Surrogate-model predictions for possibly hypothetical materials.

Task: estimate the ML-r2SCAN+rVV10 result for the (110) surface of Ag2BaSe2 (space group Pa-3).
Answer: ionization potential 4.54 eV

Q: What does ML-r2SCAN+rVV10 with HSE06 band edges give for 1L-MoS2 contacted by IrO2(110) (remark: this method failed a lab check)?
A: The electron barrier is 1.25 eV.

Q: What does ML-r²SCAN give for Ti3Sc2Mo3N8 (space group P-1)?
A: The bulk modulus is 281 GPa.

Task: estimate the ML-r2SCAN+rVV10 result for amorphous In6Te94 (remark: a learned potential made the glass).
Answer: Young's modulus 19.8 GPa